Estimates, from a fitted model

# ML-estimated band gap [electron volts]; ML-estimated Debye θ [kelvins]; ML-estimated thermal conductivity [W/(m K)]
In0.8Ga0.5As0.2P0.5 | 0.83, 253, 2.43
Yb0.9Tm0.1AgO2 (R-3m, no. 166) | 3.54, 277, 3.04
P21/m LiAlI3 | 3.54, 129, 0.67
Sr3Zn3Te2O12 | 3.86, 388, 1.81
Na2In2SnS6 | 2.65, 200, 1.35
NaDySe3 | 1.56, 190, 1.03
Cs4CuI6 | 3.28, 106, 0.414
BaLaAgTe3 | 1.66, 169, 0.84
SrGaGeH | 0.76, 334, 4.12
Ga2Li2S6Si | 4.07, 334, 2.55
SrBeFe2O5 | 1.89, 504, 5.4
H3KO6S2 | 6.60, 278, 1.43
Na2Al2SnSe6 | 2.36, 181, 0.94
Zn2NBr0.2Cl0.8 | 3.17, 315, 3.45
K2Te2W3O14 | 3.70, 265, 1.34
LaTl2P2S7 | 2.79, 198, 0.62